Neural-network predictions for real and hypothetical materials (not first-principles results):

When La₃CoO (space group P3̄m1, No. 164) is calculated with ML-r2SCAN+U, the B0 is 44.8 GPa.